Q: What does ML-DFT (r2SCAN) give for K2Ca2MnBe2F14 (space group P-1) (temperature: 300)?
A: The lattice contribution to the thermal conductivity at 300 K (directional average, single isotope per element, r2SCAN + BTE) is 1.08 W/m·K.

Q: What does ML-DFT (r2SCAN) give for BeCN2 (space group Cc) (absolute temperature 300 K)?
A: The κ_lat without phonon-isotope scattering is 63 W/m·K.

Task: estimate the ML-DFT (r2SCAN) result for LiMgZn2AlSe5 (space group P3m1) (at 300 K).
Answer: κ_lat without phonon-isotope scattering 9.9 W/m·K

Q: What does ML-r²SCAN+rVV10 give for cadmium(II) telluride (space group Cmc21)?
A: The lattice contribution to the thermal conductivity at 300 K (directional average, single isotope per element, r2SCAN + BTE) is 2.96 W/m·K.

Task: estimate the ML-DFT (r2SCAN) result for PbCdGeS4 (space group I-4) (absolute temperature 300 K).
Answer: κ_lat without phonon-isotope scattering 0.66 W/m·K

Task: estimate the ML-r²SCAN+rVV10 result for Y2SiTe (space group I-42d) (temperature: 300).
Answer: lattice contribution to the thermal conductivity at 300 K (directional average, single isotope per element, r2SCAN + BTE) 7.4 W/m·K

Q: What does ML-DFT (r2SCAN) give for La3ONSe2 (space group P-1) (at 300 K)?
A: The κ_lat without phonon-isotope scattering is 2.39 W/m·K.

Q: What does ML-r²SCAN+rVV10 give for CaCd2P2 (space group P-3m1) (at 300 K)?
A: The κ_lat without phonon-isotope scattering is 3.7 W/m·K.

Task: estimate the ML-r²SCAN+U result for Ba2AlVO6 (barium aluminum vanadium oxide) (space group R-3) (absolute temperature 300 K).
Answer: κ_lat without phonon-isotope scattering 4.6 W/m·K

Task: estimate the ML-r²SCAN+rVV10 result for Zn3BeTe4 (zinc beryllium telluride) (space group R-3m) (absolute temperature 300 K).
Answer: κ_lat without phonon-isotope scattering 3.5 W/m·K

Q: What does ML-r²SCAN+U give for BaFe2(AsO4)2(OH)2 (space group P21) (absolute temperature 300 K)?
A: The κ_lat without phonon-isotope scattering is 2.48 W/m·K.

Task: estimate the ML-DFT (r2SCAN) result for YCdAsSe (space group P-3).
Answer: lattice contribution to the thermal conductivity at 300 K (directional average, single isotope per element, r2SCAN + BTE) 1.98 W/m·K